{"formula": "Au₂YZn", "sg": "Cmcm", "xc": "ML-DFT-r2SCAN", "absorptive part of the interband relative permittivity at 0.5 eV": 81}
{"formula": "Pd8IrIn2", "sg": "P-31m", "xc": "ML-DFT-r2SCAN", "absorptive part of the interband relative permittivity at 0.5 eV": 112}
{"formula": "AsHf₂PTa", "sg": "Cmcm", "xc": "ML-DFT-r2SCAN", "absorptive part of the interband relative permittivity at 0.5 eV": 62}
{"formula": "Y18Ni3RuRh2", "sg": "P-43m", "xc": "ML-DFT-r2SCAN", "absorptive part of the interband relative permittivity at 0.5 eV": 66}
{"formula": "Ca₄Cu₃Ga₂", "sg": "R32", "xc": "ML-DFT-r2SCAN", "absorptive part of the interband relative permittivity at 0.5 eV": 79}
{"formula": "Bi₁₁S₇Sc₂Zr₁₂", "sg": "I4/mmm", "xc": "ML-r²SCAN+rVV10", "absorptive part of the interband relative permittivity at 0.5 eV": 37.1}
{"formula": "Pd5GeSb", "sg": "P4/mmm", "xc": "ML-DFT-r2SCAN", "absorptive part of the interband relative permittivity at 0.5 eV": 42.4}
{"formula": "As₂CaPd₂Y", "sg": "P3̄m1", "xc": "ML-DFT-r2SCAN", "absorptive part of the interband relative permittivity at 0.5 eV": 13.5}
{"formula": "ordered SrAlZnSi₀.₅Ge₁.₅", "sg": "C2/m", "xc": "ML-DFT-r2SCAN", "absorptive part of the interband relative permittivity at 0.5 eV": 15.6}
{"formula": "CCo₆Mn₂", "sg": "Fm3̄m", "xc": "ML-DFT-r2SCAN", "absorptive part of the interband relative permittivity at 0.5 eV": 65}
{"formula": "ThScSiAu2", "sg": "P-1", "xc": "ML-DFT-r2SCAN", "absorptive part of the interband relative permittivity at 0.5 eV": 48}
{"formula": "Ba₂FeGaZn₆", "sg": "C2/m", "xc": "ML-DFT-r2SCAN", "absorptive part of the interband relative permittivity at 0.5 eV": 57}
{"formula": "Sc2Cu2InGa3", "sg": "Cm", "xc": "ML-DFT-r2SCAN", "absorptive part of the interband relative permittivity at 0.5 eV": 36.1}
{"formula": "AlMn₃Sn", "sg": "P3̄1m", "xc": "ML-DFT-r2SCAN", "absorptive part of the interband relative permittivity at 0.5 eV": 63}
{"formula": "CuHgAu2N2", "sg": "C2221", "xc": "ML-DFT-r2SCAN", "absorptive part of the interband relative permittivity at 0.5 eV": 13.5}
{"formula": "CaSn2Bi2", "sg": "R-3m", "xc": "ML-r²SCAN+rVV10", "absorptive part of the interband relative permittivity at 0.5 eV": 13.5}
{"formula": "ZrZn4", "sg": "Imma", "xc": "ML-DFT-r2SCAN", "absorptive part of the interband relative permittivity at 0.5 eV": 58}
{"formula": "AlC₈Ga₆Ti₃", "sg": "C2/m", "xc": "ML-DFT-r2SCAN", "absorptive part of the interband relative permittivity at 0.5 eV": 5.7}
{"formula": "Sr2Mn5Ga4", "sg": "Fmmm", "xc": "ML-DFT-r2SCAN", "absorptive part of the interband relative permittivity at 0.5 eV": 49}
{"formula": "Mn4Ga5Fe6Pd5", "sg": "R3", "xc": "ML-DFT-r2SCAN", "absorptive part of the interband relative permittivity at 0.5 eV": 67}
{"formula": "BCa₂Pd₆Zn", "sg": "R3̄m", "xc": "ML-DFT-r2SCAN", "absorptive part of the interband relative permittivity at 0.5 eV": 22.9}
{"formula": "Al₂Au₈BeMg₃Ti", "sg": "Amm2", "xc": "ML-DFT-r2SCAN", "absorptive part of the interband relative permittivity at 0.5 eV": 99}
{"formula": "Bi₄Sc₅Te", "sg": "Immm", "xc": "ML-r²SCAN+rVV10", "absorptive part of the interband relative permittivity at 0.5 eV": 6.5}
{"formula": "CaCu₃Ge₂", "sg": "C2/m", "xc": "ML-DFT-r2SCAN", "absorptive part of the interband relative permittivity at 0.5 eV": 66}